# Neural-network predictions for materials that may not exist (not first-principles results)

Calculations on CdCuTi4 (space group P4/mmm, #123) with ML-DFT (r2SCAN) yield a ρ(300 K) of 36.7 μΩ-cm. Calculations on a-Al34.5Sc7.6O47.5N10.4 with ML-r2SCAN+rVV10 (remark: a learned potential made the glass) yield a density of 3.24 g/cm^3. With ML-DFT (r2SCAN), we obtain for a-Zr-Hf-Al-O (cation ratio Zr:Hf:Al = 51:33:16) (remark: a learned potential made the glass) a low-frequency dielectric constant of 20.0. With ML-HSE06 + spin-orbit coupling, we obtain for the junction between Al0.5Ga0.5Sb and Al0.125Ga0.875As0.9375Sb0.0625, pseudomorphic on InP(110) (remark: this method failed a lab check) a valence band lineup (first layer measured from the second layer) of 0.57 eV. Calculations on a-Zr36.3Ba3.2O30.3N30.3 with ML-r2SCAN+rVV10 (remark: a learned potential made the glass) yield a formation energy of -2.61 eV per atom. With ML-DFT (r2SCAN), we obtain for Mn12Sc2P7 (space group P63cm, #185) a shear modulus μ of 80 GPa. With ML-r2SCAN with HSE06's shift, we obtain for a-Ti-Mg-Si-Ta-O (cation ratio Ti:Mg:Si:Ta = 40:34:18:8) (remark: a learned potential made the glass; this method failed a lab check) a predicted optical band gap E_g from the Tauc plot of 4.39 eV. Calculations on PaAlO3 (space group C222, #21) with ML-r2SCAN+U yield an effective mass (holes) of 3.8 m_0. Calculations on TiHfSr2Sb3O12 (space group P42, #77) (carriers: electrons) with ML-HSE06 with spin-orbit coupling where it matters, over all directions yield an effective mass of electrons of 0.83 m_0. Calculations on W(110) on InTaO4(010) (wolframite structure) with ML-r2SCAN+rVV10 with HSE06 band edges yield an n-type SBH of 1.16 eV. With ML-r2SCAN+rVV10 with HSE06 band edges, we obtain for monolayer BiOCl on CuZn(110) (remark: this method failed a lab check) an n-type SBH of -0.12 eV. Calculations on Al2MnGeO6 (space group P21/c, #14) with ML-DFT (r2SCAN) yield an average lattice thermal conductivity κ_L at 300 K without isotope scattering (Boltzmann transport equation, r2SCAN) of 8.7 W m⁻¹ K⁻¹. With ML-DFT (r2SCAN), we obtain for (Ta,Ra)O_x-inserted amorphous SiO2/HfO2 (inserted cations: 50% Ta, 50% Ra) (remark: a learned potential made the glass; this method failed a lab check; the HfO2 is largely crystalline) a ΔV_T of -0.761 V. Calculations on Al3ZnIr4Ca2 (space group P-4m2, #115) with ML-DFT (r2SCAN) yield a plasma energy of 3.67 eV. With ML-r2SCAN+rVV10 with HSE06 band edges, we obtain for P21/c TaON(100) deposited on P-3m1 La2O2S(0001) a valence band lineup (film measured from the substrate) of -0.25 eV. Calculations on ZnS2O5 (space group Pbcn, #60) with ML-DFT (r2SCAN) yield an effective mass (holes) of 1.91 m_0. With ML-r2SCAN+rVV10, we obtain for Re(0001) bonded to Sr-terminated SrHfO3(101) (remark: this method failed a lab check) an ideal work of separation of 1.07 J m⁻². With ML-DFT (r2SCAN), we obtain for U3Nb28In4Te28 (space group C2) a bulk modulus B of 52 GPa. Calculations on H at an interstitial site in Al2Sr3P4 (space group C2/c, #15) with an ML model of the study of a defect (r2SCAN+rVV10, against HSE06's band edges) (remark: further charges may be stable) yield a defect formation energy (DFE) with E_F at the center of the band gap, under defect-favoring growth conditions of 1.16 eV. With ML-r2SCANh, we obtain for GaCaLiN2 (space group P21/c, #14) a static dielectric constant of 14.7. With ML-r2SCAN+rVV10, we obtain for AlIn3Mo2Ru2Se12 (space group P-3m1) an effective mass (holes) of 2.42 m_0. With ML-DFT (r2SCAN), we obtain for (Gd,Te)O_x-inserted amorphous SiO2/HfO2 (inserted cations: 75% Gd, 25% Te) (remark: a learned potential made the glass; this method failed a lab check; the HfO2 is largely crystalline) a ΔV_T of -0.466 V. Calculations on an Al3Pd/amorphous Al2O3 stack with ML-DFT (r2SCAN) (remark: a learned potential made the glass) yield an ideal work of separation with unrelaxed surfaces of 1.61 J m⁻². Calculations on Fm-3m NaCl(100) deposited on Pnnm FeAs2(101) with ML-r2SCAN+rVV10 with HSE06 band edges yield a valence band lineup (film measured from the substrate) of -3.07 eV.